Er3Si5 on β-Ga2O3(-201)
functional: ML-r2SCAN with HSE06 band edges
remark: this method failed a lab check; 4f levels left out
electron barrier height: -0.34 eV

calcium palladium selenide Ca<sub>4</sub>PdSe<sub>3</sub> in R-3m
functional: ML-DFT-HSE06
electronic dielectric constant: 7.45

La(111) on Si3N4(0001) (β-silicon nitride structure)
functional: ML-r2SCAN+rVV10 with HSE06 band edges
electron barrier height: 3.34 eV

Ag<sub>5</sub>In<sub>2</sub>Al intermetallic in I4/mmm
functional: ML-DFT-r2SCAN
formation enthalpy: 0.01 eV per atom